Rough figures, taken from calculations and perturbed at random

Crystal & Space group & Case & Theory & Result \\
\hline
HfO$_2$ & Pca2$_1$, #29 & Mg$_\text{Hf}$-Ta$_\text{Hf}$ pair & approximate hybrid DFT (HSE06) & E$_b$ for Mg$_\text{Hf}^{2-}$ + Ta$_\text{Hf}^{0}$ -> (Mg$_\text{Hf}$–Ta$_\text{Hf}$)$^{2-}$ (isolated defects minus complex) 0.14 eV \\
Si-I & - & Au$_\text{Si}$-Fe$_\text{i}$ pair & approximate hybrid DFT (HSE06) & E$_b$ for neutral pair from neutral constituents (isolated defects minus complex) 1.19 eV \\
4H-SiC & - & P$_\text{C}$-Ti$_\text{Si}$ pair & approximate hybrid DFT (HSE06) & E$_b$ for P$_\text{C}^{+}$ + Ti$_\text{Si}^{0}$ -> (P$_\text{C}$–Ti$_\text{Si}$)$^{+}$ (isolated defects minus complex) 0.06 eV \\
alpha-quartz SiO$_2$ & P3$_2$21, #154 & Hf$_\text{Si}$-N$_\text{O}$ pair & approximate hybrid DFT (HSE06) & E$_b$ for Hf$_\text{Si}^{0}$ + N$_\text{O}^{+}$ + h⁺ -> (Hf$_\text{Si}$–N$_\text{O}$)$^{2+}$ (isolated defects minus complex) 1.45 eV \\
theta-Al2O3 & C2/m & Mg on Al's site next to a vacancy of O & approximate hybrid DFT (HSE06) & E$_b$ for Mg$_\text{Al}^{-}$ + V$_\text{O}^{0}$ -> (Mg$_\text{Al}$–V$_\text{O}$)$^{-}$ (isolated defects minus complex) 0.11 eV \\